Machine-learning estimates, not calculations

formula  theory  remark  result
orthorhombic TaNi3(001) grown on rhombohedral CdCl2(0001)  ML-estimated r2SCAN+rVV10  this method failed a lab check: work of separation  separation work 0.45 J m⁻²
cubic Ag(111) grown on cubic ZrO2(110)  ML-estimated r2SCAN+rVV10  this method failed a lab check: work of separation  separation work 0.87 J m⁻²
cubic AcH2(110) grown on hexagonal WSe2(0001)  ML-estimated r2SCAN+rVV10  this method failed a lab check: work of separation  separation work 0.92 J m⁻²
monoclinic MoO2(100) grown on cubic AlAs(110)  ML-estimated r2SCAN+rVV10  this method failed a lab check: work of separation  separation work 1.21 J m⁻²
cubic Nb3Ge(100) grown on hexagonal MoN(10-10)  ML-estimated r2SCAN+rVV10  -  separation work 3.54 J m⁻²
tetragonal TiAl3(001) grown on cubic Nb3Te(111)  ML-estimated r2SCAN+rVV10  -  separation work 3.33 J m⁻²
rhombohedral PdCoO2(0001) grown on hexagonal MoS2(0001)  ML-estimated r2SCAN+rVV10  this method failed a lab check: work of separation  separation work 2.44 J m⁻²
Im-3m K(100) on Pnma SrH2(100)  ML-estimated r2SCAN+rVV10  this method failed a lab check: work of separation  separation work 0.28 J m⁻²
Pm-3m ZrRh3(100) on Pm-3m ErMg(111)  ML-estimated r2SCAN+rVV10  -  separation work 4.07 J m⁻²
cubic Ti3AlN(111) grown on cubic ScSb(100)  ML-estimated r2SCAN+rVV10  -  separation work 2.27 J m⁻²
orthorhombic IrSi(010) grown on hexagonal Ru(10-10)  ML-estimated r2SCAN+rVV10  -  separation work 4.53 J m⁻²
P-3m1 HfTe2(0001) on R-3m PdCoO2(01-12)  ML-estimated r2SCAN+rVV10  -  separation work 0.54 J m⁻²
cubic LaRu2(100) grown on orthorhombic Ir3Si4(100)  ML-estimated r2SCAN+rVV10  -  separation work 3.99 J m⁻²
cubic Pd3Sn(111) grown on cubic Al(100)  ML-estimated r2SCAN+rVV10  -  separation work 3.06 J m⁻²
hexagonal TaB2(10-11) grown on tetragonal TbPO4(110)  ML-estimated r2SCAN+rVV10  this method failed a lab check: work of separation  separation work 0.85 J m⁻²
LaPO4(010) with a TiAl(101) overlayer  ML-estimated r2SCAN+rVV10  this method failed a lab check: a work of adhesion's change between two substrates  ideal work of separation (W_sep) 1.04 J m⁻²
tetragonal Gd2BiO2(001) grown on cubic MgAl2O4(100)  ML-estimated r2SCAN+rVV10  this method failed a lab check: work of separation  separation work 2.25 J m⁻²
cubic LiTl(100) grown on cubic ThGe(100)  ML-estimated r2SCAN+rVV10  -  separation work 1.23 J m⁻²
monoclinic NbAs2(20-1) grown on cubic Nb(110)  ML-estimated r2SCAN+rVV10  -  separation work 4.39 J m⁻²
Pm-3m FeNi3(111) on P6/mmm YB2(10-11)  ML-estimated r2SCAN+rVV10  -  separation work 3.14 J m⁻²
hexagonal YB2(11-20) grown on hexagonal YbSi2(11-21)  ML-estimated r2SCAN+rVV10  -  separation work 2.83 J m⁻²
rutile-structured SiO2(100) with a Zr(0001) overlayer  ML-estimated r2SCAN+rVV10  this method failed a lab check: a work of adhesion's change between two substrates  ideal work of separation (W_sep) 1.51 J m⁻²
Pm-3n W(100) on P63/mmc Be(10-10)  ML-estimated r2SCAN+rVV10  -  separation work 4.96 J m⁻²
hexagonal Ru(0001) grown on tetragonal BaAu2O4(110)  ML-estimated r2SCAN+rVV10  this method failed a lab check: work of separation  separation work 2.33 J m⁻²
Pm-3n V3Si(110) on Fm-3m NdTe(100)  ML-estimated r2SCAN+rVV10  -  separation work 2.4 J m⁻²
cubic Co2MnGa(110) grown on hexagonal Ti3Se4(10-10)  ML-estimated r2SCAN+rVV10  -  separation work 1.89 J m⁻²
cubic C(110) grown on rhombohedral Ga2O3(10-11)  ML-estimated r2SCAN+rVV10  -  separation work 1.99 J m⁻²
cubic C(100) grown on rhombohedral SbI3(10-11)  ML-estimated r2SCAN+rVV10  -  separation work 0.73 J m⁻²
tetragonal Ir3Si(101) grown on hexagonal AlN(11-20)  ML-estimated r2SCAN+rVV10  this method failed a lab check: work of separation  separation work 2.93 J m⁻²
orthorhombic LaScO3(001) grown on orthorhombic RuAs2(010)  ML-estimated r2SCAN+rVV10  -  separation work 0.99 J m⁻²
Nb2C(01−11) with a Ga(010) overlayer  ML-estimated r2SCAN+rVV10  this method has passed no lab check, and failed one on pairs that react  ideal work of separation (W_sep) 2.77 J m⁻²
Bi(0001) on WSi2(101) (molybdenum disilicide structure)  ML-estimated r2SCAN+rVV10  this method has passed no lab check, and failed one on pairs that react  ideal work of separation (W_sep) 1 J m⁻²